Machine-learning estimates, not calculations

According to ML-predicted hybrid DFT (HSE06), an yttrium–lithium defect pair (Y_{Ti}–Li_{i}) in rutile (TiO2) has a binding energy of the complex ((Y_{Ti}–Li_{i})^{×} from Y_{Ti}′ + Li_{i}^{•}, > 0 is attractive) of -0.02 eV.

At the estimated hybrid DFT (HSE06) level, an arsenic–tellurium defect pair (As_{Ga}–Te_{P}) in zinc-blende GaP [F-43m, No. 216] shows a binding energy of the complex (neutral pair from neutral constituents, > 0 is attractive) of 0.52 eV.

At the ML-predicted hybrid DFT (HSE06) level, a scandium–oxygen defect pair (Sc_{Zr}–O_{i}) in ordered Hf0.5Zr0.5O2 [Pc, No. 7] (chemically ordered alloy) shows a binding energy of the complex (Fermi level in the middle of the gap, > 0 is attractive) of -0.04 eV.

According to ML-predicted hybrid DFT (HSE06), a cobalt–cobalt defect pair (Co_{i}–Co_{i}) in monoclinic Ga2O3 has a binding energy of the complex ((Co_{i}–Co_{i})^{•••} from Co_{i}^{•} + Co_{i}^{••}, > 0 is attractive) of -0.69 eV.

At the ML-predicted hybrid DFT (HSE06) level, an yttrium–copper defect pair (Y_{O}–Cu_{i}) in bixbyite Y2O3 shows a binding energy of the complex (Fermi level in the middle of the gap, > 0 is attractive) of 0.01 eV.

At the estimated hybrid DFT (HSE06) level, interstitial F next to interstitial vanadium (V, which isn't a vacancy) in α-quartz SiO2 [P3221] shows a binding energy of the complex ((F_{i}–vanadium_{i})′′ from F_{i}′ + vanadium_{i}′, > 0 is attractive) of -0.32 eV.

According to estimated hybrid DFT (HSE06), a beryllium–niobium defect pair (Be_{Hf}–Nb_{Hf}) in baddeleyite-type HfO2 has a binding energy of the complex (neutral pair from neutral constituents, > 0 is attractive) of 2.86 eV.

At the surrogate hybrid DFT (HSE06) level, As on N's site next to W on Ga's site in wurtzite GaN [P63mc] shows a binding energy of the complex ((As_{N}–W_{Ga})^{•••} from As_{N}^{×} + W_{Ga}^{•••}, > 0 is attractive) of 0.3 eV.

According to surrogate hybrid DFT (HSE06), a platinum–manganese defect pair (Pt_{Si}–Mn_{i}) in diamond cubic Si has a binding energy of the complex ((Pt_{Si}–Mn_{i})′ from Pt_{Si}′ + Mn_{i}^{×}, > 0 is attractive) of 1.46 eV.

According to ML-hybrid DFT (HSE06), a rhenium–oxygen defect pair (Re_{Si}–O_{i}) in 4H-SiC [P63mc, No. 186] has a binding energy of the complex ((Re_{Si}–O_{i})^{••} from Re_{Si}^{••} + O_{i}^{×}, > 0 is attractive) of 0.72 eV.

According to ML-estimated hybrid DFT (HSE06), Al on Mo's site next to Ca on Mo's site in 2H-MoS2 [P63/mmc] has a binding energy of the complex (neutral pair from neutral constituents, > 0 is attractive) of 1.12 eV.

According to estimated hybrid DFT (HSE06), an arsenic–strontium defect pair (As_{Al}–Sr_{Al}) in corundum (Al2O3) has a binding energy of the complex (Fermi level at the valence band maximum, > 0 is attractive) of -0.28 eV.

According to ML-predicted hybrid DFT (HSE06), an aluminum–magnesium defect pair (Al_{Sn}–Mg_{Sn}) in tetragonal rutile SnO2 has a binding energy of the complex (Fermi level at the valence band maximum, > 0 is attractive) of 0.74 eV.

According to estimated hybrid DFT (HSE06), a tungsten–zinc defect pair (W_{Al}–Zn_{Al}) in wurtzite AlN has a binding energy of the complex (Fermi level at the conduction band minimum, > 0 is attractive) of -0.56 eV.

At the surrogate hybrid DFT (HSE06) level, a nitrogen–niobium defect pair (N_{O}–Nb_{La}) in A-type La2O3 shows a binding energy of the complex (neutral pair from neutral constituents, > 0 is attractive) of 2.29 eV.

According to estimated hybrid DFT (HSE06), a tungsten–beryllium defect pair (W_{Zr}–Be_{i}) in monoclinic ZrO2 has a binding energy of the complex (neutral pair from neutral constituents, > 0 is attractive) of 0.48 eV.

At the ML-hybrid DFT (HSE06) level, a vacancy–lithium defect pair (v_{Zr}–Li_{i}) in zircon-type ZrSiO4 shows a binding energy of the complex ((v_{Zr}–Li_{i})′′′ from v_{Zr}′′′′ + Li_{i}^{•}, > 0 is attractive) of 3.63 eV.

According to surrogate hybrid DFT (HSE06), oxygen-site fluorine adjacent to a vanadium interstitial in Si2N2O [Cmc21, No. 36] has a binding energy of the complex ((F_{O}–vanadium_{i})′ from F_{O}′ + vanadium_{i}^{×}, > 0 is attractive) of 0.83 eV.

According to ML-estimated hybrid DFT (HSE06), S on O's site next to Si on Ge's site in alpha-quartz GeO2 [P3121] has a binding energy of the complex ((S_{O}–Si_{Ge})^{•} from S_{O}^{•} + Si_{Ge}^{×}, > 0 is attractive) of -0.21 eV.

According to ML-predicted hybrid DFT (HSE06), a zinc–copper defect pair (Zn_{In}–Cu_{i}) in zinc-blende InP [F-43m, No. 216] has a binding energy of the complex (Fermi level in the middle of the gap, > 0 is attractive) of 0.52 eV.

According to surrogate hybrid DFT (HSE06), an aluminum–antimony defect pair (Al_{W}–Sb_{W}) in 2H-WS2 [P63/mmc, No. 194] has a binding energy of the complex (neutral pair from neutral constituents, > 0 is attractive) of -0.09 eV.

According to ML-predicted hybrid DFT (HSE06), Hf on Mg's site next to interstitial N in MgO [Fm-3m] has a binding energy of the complex ((Hf_{Mg}–N_{i})^{•••} from Hf_{Mg}^{••} + N_{i}^{•}, > 0 is attractive) of -0.83 eV.

At the ML-hybrid DFT (HSE06) level, a potassium–nitrogen defect pair (K_{B}–N_{B}) in hexagonal BN shows a binding energy of the complex ((K_{B}–N_{B})′ from K_{B}′ + N_{B}^{×}, > 0 is attractive) of 2.91 eV.

At the surrogate hybrid DFT (HSE06) level, a manganese–vacancy defect pair (Mn_{In}–v_{Ga}) in indium gallium zinc oxide InGaZnO4 [P2/m, No. 10] (chemically ordered alloy) shows a binding energy of the complex ((Mn_{In}–v_{Ga})^{••} from Mn_{In}^{••} + v_{Ga}^{×}, > 0 is attractive) of 0.23 eV.